Surrogate-model predictions

[estimated HSE06] zinc-blende SiGe (space group F-43m), Mn interstitial paired with an O_i interstitial, an ordered alloy (remark: shallow levels aren't counted): transition level below conduction band (+2/+1) = 0.99 eV
[surrogate HSE06] monoclinic HfO2 (space group P21/c), nearest-neighbour pair of W occupying one Hf site and W at a site normally held by Hf: energy released by the reaction W_Hf(+2) + W_Hf(+2) → W_Hf–W_Hf(+4) = -0.59 eV
[ML-predicted HSE06] α-quartz SiO2, Sb in place of one Si atom next to a Sn_Si substitution: equilibrium binding energy at the valence band's top = -0.01 eV
[ML-HSE06] silicon, Ag_Si-Au_Si pair: fixed-charge binding energy for Ag_Si(0) + Au_Si(0) → Ag_Si–Au_Si(0) = 1.72 eV
[ML-r2SCAN] Au (space group Fm-3m), C_Au–V_Au pair, fcc: diffusion barrier = 0.43 eV
[estimated HSE06] wurtzite AlN, complex of As substituting for Al and substitutional Ti on the Al sublattice: energy gain upon As_Al(0) + Ti_Al(+1) → As_Al–Ti_Al(+1) = 0.45 eV
[ML-predicted HSE06] anatase TiO2, complex of a single Ti vacancy and the Hf-on-Ti substitution at nearest-neighbour separation (remark: shallow levels aren't counted): 0/-4 transition level relative to the CBM (downward) = 1.78 eV
[ML-predicted HSE06] HfZrO4 (space group Pc), W substituting for Zr and the La_Zr substitutional defect side by side, an ordered alloy (remark: shallow levels aren't counted): -3/-4 level relative to the VBM = 5.12 eV
[ML-predicted HSE06] α-Al2O3, first-neighbour pair formed by F at an interstitial site and one C atom in place of a host Al atom: fixed-charge binding energy (q = -4) = -0.28 eV
[surrogate r2SCAN] In0.5Ga0.5As, with In and Ga in alternate (001) planes (the real alloy is mostly random), Pd_int with charge +2: migration enthalpy = 0.58 eV
[ML-estimated HSE06] bixbyite Y2O3, complex of substitutional As on the O site and the Li-on-Y substitution at nearest-neighbour separation: binding energy of the complex formed via As_O(+3) + Li_Y(0) → As_O–Li_Y(+3) = 5.23 eV
[estimated r2SCAN] GeO2 (space group P3121), interstitial H atoms in charge state -1, α-quartz: diffusion barrier = 0.63 eV
[ML-estimated HSE06] baddeleyite (ZrO2), Ca_Zr-Mn_i pair: binding energy (positive if they attract) (Ca_Zr(-2) + Mn_i(+1) → Ca_Zr–Mn_i(-1)) = 0.82 eV
[estimated HSE06] molybdenite (MoS2) (space group P63/mmc), 1NN complex of a single Al atom replacing Mo with an interstitial O atom: fixed-charge binding energy for Al_Mo(-1) + O_i(0) → Al_Mo–O_i(-1) = 0.43 eV
[surrogate HSE06] CaF2 (space group Fm-3m), N_F-Nb_Ca pair (remark: shallow levels aren't counted): ε(-1/-2) − E_V = 8.63 eV
[ML-HSE06] wurtzite GaN, substitutional Ti on the Ga sublattice paired with a Cl_i interstitial: fixed-charge binding energy (q = -1) = 0.82 eV
[ML-estimated HSE06] monoclinic Ga2O3, Mo on Ga's site next to S on O's site (remark: shallow levels aren't counted): +3/+2 ionization level above the VBM = 1.38 eV
[ML-predicted HSE06] diamond-cubic Ge, Na_i defect immediately neighbouring a single Cr atom replacing Ge: neutral binding energy = 0.19 eV
[ML-predicted HSE06] rock-salt MgO, Al_Mg-Sb_Mg complex (remark: shallow levels aren't counted): +3/+2 thermodynamic level (from VBM) = 2.59 eV
[estimated HSE06] bixbyite In2O3 (space group Ia-3), C on O's site next to interstitial In (remark: shallow levels aren't counted): location of ε(+8/+7) above the valence band edge = 0.66 eV
[ML-HSE06] zinc-blende InP (space group F-43m), nearest-neighbour configuration of Ti at a site normally held by In and a single Si atom replacing In: stabilization energy of the pair in Si_In(+1) + Ti_In(0) → Si_In–Ti_In(+1) = -0.02 eV
[surrogate HSE06] wurtzite ZnO, complex of Sb replacing a Zn atom and Te in place of one O atom (remark: shallow levels aren't counted): +2/+1 level below the conduction band minimum = 0.92 eV
[surrogate HSE06] InGaZnO4 (space group P2/m), Be_Ga-Hf_Ga complex, an ordered alloy: energy gain upon Be_Ga(-1) + Hf_Ga(+1) → Be_Ga–Hf_Ga(0) = 0.58 eV
[ML-estimated HSE06] rhombohedral LaAlO3, empty Al lattice site immediately neighbouring substitutional Ga on the La site (remark: shallow levels aren't counted): +1/0 ionization level above the VBM = 0.74 eV
[surrogate HSE06] sinoite (Si2N2O), Te on O's site next to W on Si's site (remark: shallow levels aren't counted): transition level above valence band (0/-1) = 5.17 eV
[estimated HSE06] cubic Sc2O3, single Sn atom replacing Sc immediately neighbouring P at a site normally held by Sc (remark: shallow levels aren't counted): transition level above valence band (-1/-3) = 4.95 eV
[ML-estimated r2SCAN] NiSi2 (space group Fm-3m), vacancy-assisted Cl on Ni sites (with V_Ni), fluorite-type: kinetic barrier to long-range diffusion = 2.81 eV
[ML-predicted HSE06] tungstenite (WS2) (space group P63/mmc), Hf_W-Li_i pair: energy lowering upon pairing, Hf_W(-1) + Li_i(+1) → Hf_W–Li_i(0) = 0.59 eV
[estimated HSE06] alpha-BeO, 1NN complex of the Te_O substitutional defect with the Li-on-Be substitution: binding energy (positive if they attract) (Li_Be(0) + Te_O(+3) → Li_Be–Te_O(+3)) = 3.66 eV
[estimated r2SCAN] zinc-blende GaSb, Ge_i(0): activation energy for migration = 0.68 eV
[ML-estimated r2SCAN] BN (space group F-43m), germanium hopping via vacancies, zinc-blende, on B's site, paired with a vacancy of B, charge -2: activation energy for migration = 3.68 eV
[ML-HSE06] hexagonal La2O3, C on the O sublattice immediately neighbouring a single Ca atom replacing La: binding energy, neutral complex from neutral partners = 2.89 eV